Surrogate-model predictions for materials that may not exist.

When amorphous Ni46Ti33N21 is calculated with ML-r²SCAN (remark: a learned potential made the glass), the ΔE_f is -0.7 eV/atom.
We ran ML-r2SCAN+rVV10 on melt-quenched amorphous Al0.57Nb0.43O1.93 (remark: a learned potential made the glass) and found that its ΔE_f is -3.0 eV/atom.
We ran ML-r2SCAN+rVV10 on amorphous Mg51Ta49 oxynitride with 89% N (remark: a learned potential made the glass) and found that its ΔE_f is -1.5 eV/atom.
We ran ML-r2SCAN+rVV10 on melt-quenched amorphous Al0.66Ge0.21Zr0.13O1.67 (remark: a learned potential made the glass) and found that its ΔE_f is -2.9 eV/atom.
We ran ML-r2SCAN+rVV10 on melt-quenched amorphous Sn0.43In0.35Pb0.22O1.6 (remark: a learned potential made the glass) and found that its ΔE_f is -1.7 eV/atom.
We ran ML-r2SCAN+rVV10 on melt-quenched amorphous Ta0.55Ti0.4Hf0.05O2.27 (remark: a learned potential made the glass) and found that its ΔE_f is -3.2 eV/atom.
We ran ML-r²SCAN on a-Fe0.81Al0.12Ta0.07 (remark: a learned potential made the glass) and found that its ΔE_f is 0.1 eV/atom.
We ran ML-r2SCAN+rVV10 on melt-quenched amorphous Si0.69W0.2Zr0.11O2.2 (remark: a learned potential made the glass) and found that its ΔE_f is -2.8 eV/atom.